{"compound": "Al2MnSeS3", "space_group": "No. 1", "system": "at 300 K", "method": "ML-DFT-r2SCAN", "isotopically pure lattice thermal conductivity [W/(m K)]": 9.2}
{"compound": "cubic double perovskite MoZnSr2O6", "method": "ML-DFT-r2SCAN", "average lattice thermal conductivity κL at room temperature without isotope scattering (Boltzmann transport equation, r2SCAN) [W/(m K)]": 2.74}
{"compound": "Ga2O(PO4)", "space_group": "P-1", "system": "at 300 K", "method": "ML-DFT-r2SCAN", "isotopically pure lattice thermal conductivity [W/(m K)]": 3.01}
{"compound": "ZnMnBa2Sb2Te4S4", "space_group": "No. 9", "system": "temperature: 300", "method": "ML-r2SCAN+rVV10", "average lattice thermal conductivity κL at room temperature without isotope scattering (Boltzmann transport equation, r2SCAN) [W/(m K)]": 0.54}